Approximate values from a learned model (not first-principles results):

Q: What does ML-r²SCAN give for the Ni host with Hg solute at T = 750 K?
A: The segregation free energy at grain boundaries (ΔF_seg) is -0.79 eV.

Q: What does ML-r²SCAN give for the Ni host with Br solute at T = 450 K?
A: The segregation free energy at grain boundaries (ΔF_seg) is -1.30 eV.

Q: What does ML-r²SCAN give for the Co host with Te solute at T = 400 K?
A: The segregation free energy at grain boundaries (ΔF_seg) is -0.88 eV.

Q: What does ML-r²SCAN give for the Ru host with Se solute at T = 700 K?
A: The segregation free energy at grain boundaries (ΔF_seg) is -1.21 eV.

Q: What does ML-r²SCAN give for Ru in Al at 550 K?
A: The segregation free energy at grain boundaries (ΔF_seg) is -0.48 eV.

Task: estimate the ML-r²SCAN result for the Au host with Hf solute at T = 450 K.
Answer: segregation free energy at grain boundaries (ΔF_seg) -0.19 eV

Q: What does ML-r²SCAN give for the Mo host with Zr solute at T = 600 K?
A: The segregation free energy at grain boundaries (ΔF_seg) is -0.62 eV.

Q: What does ML-r²SCAN give for the Ta host with Mn solute at T = 600 K?
A: The segregation free energy at grain boundaries (ΔF_seg) is -0.70 eV.

Task: estimate the ML-r²SCAN result for the Ti host with Y solute at T = 600 K.
Answer: segregation free energy at grain boundaries (ΔF_seg) -0.26 eV

Task: estimate the ML-r²SCAN result for the Al host with Nb solute at T = 900 K.
Answer: segregation free energy at grain boundaries (ΔF_seg) -0.36 eV

Task: estimate the ML-r²SCAN result for Zn in Al at 550 K.
Answer: segregation free energy at grain boundaries (ΔF_seg) -0.16 eV

Task: estimate the ML-r²SCAN result for the Cu host with Mg solute at T = 650 K.
Answer: segregation free energy at grain boundaries (ΔF_seg) -0.46 eV

Task: estimate the ML-r²SCAN result for the Cu host with Mg solute at T = 700 K.
Answer: segregation free energy at grain boundaries (ΔF_seg) -0.45 eV

Q: What does ML-r²SCAN give for the Ni host with Br solute at T = 900 K?
A: The segregation free energy at grain boundaries (ΔF_seg) is -1.23 eV.

Q: What does ML-r²SCAN give for the Al host with F solute at T = 750 K?
A: The segregation free energy at grain boundaries (ΔF_seg) is -0.73 eV.

Q: What does ML-r²SCAN give for Li in Ag at 550 K?
A: The segregation free energy at grain boundaries (ΔF_seg) is -0.09 eV.

Q: What does ML-r²SCAN give for the Ag host with Zr solute at T = 650 K?
A: The segregation free energy at grain boundaries (ΔF_seg) is -0.14 eV.

Q: What does ML-r²SCAN give for the Ag host with Hg solute at T = 550 K?
A: The segregation free energy at grain boundaries (ΔF_seg) is -0.14 eV.

Q: What does ML-r²SCAN give for the Pt host with Cd solute at T = 500 K?
A: The segregation free energy at grain boundaries (ΔF_seg) is -0.22 eV.

Q: What does ML-r²SCAN give for the Rh host with Al solute at T = 450 K?
A: The segregation free energy at grain boundaries (ΔF_seg) is -0.19 eV.

Task: estimate the ML-r²SCAN result for the Cu host with In solute at T = 650 K.
Answer: segregation free energy at grain boundaries (ΔF_seg) -0.55 eV

Task: estimate the ML-r²SCAN result for the Pd host with Na solute at T = 650 K.
Answer: segregation free energy at grain boundaries (ΔF_seg) -0.23 eV

Task: estimate the ML-r²SCAN result for the W host with Zn solute at T = 450 K.
Answer: segregation free energy at grain boundaries (ΔF_seg) -0.93 eV

Task: estimate the ML-r²SCAN result for the W host with Y solute at T = 450 K.
Answer: segregation free energy at grain boundaries (ΔF_seg) -1.87 eV

Task: estimate the ML-r²SCAN result for the Ni host with Cd solute at T = 550 K.
Answer: segregation free energy at grain boundaries (ΔF_seg) -0.73 eV

Task: estimate the ML-r²SCAN result for Tc in Ti at 650 K.
Answer: segregation free energy at grain boundaries (ΔF_seg) -0.44 eV

Q: What does ML-r²SCAN give for the Mo host with In solute at T = 900 K?
A: The segregation free energy at grain boundaries (ΔF_seg) is -0.89 eV.

Task: estimate the ML-r²SCAN result for the Cu host with F solute at T = 700 K.
Answer: segregation free energy at grain boundaries (ΔF_seg) -0.92 eV

Q: What does ML-r²SCAN give for the Co host with C solute at T = 400 K?
A: The segregation free energy at grain boundaries (ΔF_seg) is -0.69 eV.

Q: What does ML-r²SCAN give for Mn in Al at 450 K?
A: The segregation free energy at grain boundaries (ΔF_seg) is -0.10 eV.

Q: What does ML-r²SCAN give for the Al host with Pd solute at T = 900 K?
A: The segregation free energy at grain boundaries (ΔF_seg) is -0.36 eV.

Q: What does ML-r²SCAN give for B in hcp Co at 750 K?
A: The segregation free energy at grain boundaries (ΔF_seg) is -1.28 eV.